# Predictions of a model fitted to DFT for real and hypothetical materials

* MnWF6 (space group P4122, No. 91), (110) facet: ML-r2SCAN+U ionization potential (IP) 6.36 eV
* melt-quenched amorphous 75.8SiO2-14.9Al2O3-9.3B2O3 (mol%): ML-r2SCAN+rVV10 (remark: a learned potential made the glass) dens. 2.26 g/cm³
* Nb4MnSi (space group P4/mcc, No. 124): ML-r²SCAN ħω_p 2.13 eV
* RbLi2InAs2 (space group Cmce, No. 64): ML-r2SCAN+rVV10 average lattice thermal conductivity κL at 300 K without isotope scattering (Boltzmann transport equation, r2SCAN) 2.45 W/m-K